ML-DFT (r2SCAN) predicts that Sn2Cu3GaAl4 [P-4m2, tetragonal] has a R(550 nm) of 66.6 %.
ML-DFT (r2SCAN) gives HfNb2Co9 [R-3m, rhombohedral] a resistivity–mean free path product (ρλ) of 14.9 ×10⁻¹⁶ Ω m².
ML-r²SCAN+rVV10 shifted to the HSE06 gap predicts that Na2LiYH6 [Fm-3m, cubic] has a n at 589 nm of 1.99.
ML-DFT (r2SCAN) gives KRbLaTaO5 [P4/nmm] a predicted E_g^dir (with SOC) of 3.73 eV.
ML-DFT (r2SCAN) predicts that Ca3Ag3Sb4W2O24 [P-1] has a stiffness coefficient c66 of 52.0 GPa.
ML-hybrid DFT (HSE06) gives K2CuAs [Cmcm, orthorhombic] a birefringence Δn of 0.462.
ML-r²SCAN shifted to the HSE06 gap + SOC gives Cu3Ac2BiS6 [C2/m, monoclinic] a refractive index n (λ → ∞) of 2.93.
ML-DFT (r2SCAN) gives Pt2LaTeS2 [P1, triclinic] a stiffness coefficient c11 of 112 GPa.
ML-r²SCAN shifted to the HSE06 gap predicts that KLiPbF6 [P312, trigonal] has an energy at which direct absorption first reaches 10 per micrometre of 6.01 eV.
ML-r²SCAN+U+rVV10 predicts that KCdNiI6 [C2] has an energy separation to the next valence band of the same spin of 0.023 eV.
ML-HSE06 + SOC predicts that a Hg0.3125Zn0.4375Cd0.25S/AlAsSb (25% Sb) heterostructure on a (001) GaAs substrate has a predicted energy gap of the first layer of 1.82 eV.
ML-DFT (r2SCAN) predicts that MnIr5 [Cm] has a position of the reflectivity dip of 538 nm.
ML-DFT (r2SCAN) predicts that Ti2Rh3Ag3 [P4/mmm, tetragonal] has a R(450 nm) of 59.8 %.
ML-DFT (r2SCAN) gives Ca2RuP4 [Pbca, orthorhombic] an electron effective mass along [001] of 0.95 m_0.
ML-r²SCAN+U predicts that KCoO2 [C2/m] has a predicted min. direct gap of 2.14 eV.
ML-r²SCAN+U shifted to the HSE06 gap predicts that La2CrNbO7 [Imma, orthorhombic] has an Abbe value of 26.1.
ML-r²SCAN+U predicts that Mg21Be7Ni4S32 [P4/mmm, tetragonal] (300 K) has a lattice thermal conductivity (k_L) of 6.1 W/m-K.
ML-r²SCAN shifted to the HSE06 gap gives perovskite LaErO3 a n at 589 nm of 2.01.
ML-DFT (r2SCAN) predicts that Mg3Ni2CuIn3 [P-62m, hexagonal] has a R(650 nm) of 57.4 %.
ML-r²SCAN+rVV10 shifted to the HSE06 gap predicts that CaSn7(SCN)8F8 [Cm, monoclinic] has a double refraction for 589 nm light of 0.38.
ML-DFT (r2SCAN) predicts that Mn3ZnCoCu3Ni4 [Amm2, orthorhombic] has an rms band velocity at the Fermi level of 5.33 ×10⁵ m/s.
ML-DFT (r2SCAN) gives Ce8As13B12 [R-3m] a predicted band gap including spin-orbit coupling of 0.00 eV.
ML-DFT (r2SCAN) predicts that MnZrAu2Ga2 [P-6m2, hexagonal] has an ε_2^inter(3 eV) of 16.1.
ML-r²SCAN + SOC predicts that Zn2Fe2As2Se5S3 [Pc] has a valence-band linear Rashba/Dresselhaus spin-splitting coefficient of 0.1071 eV Å.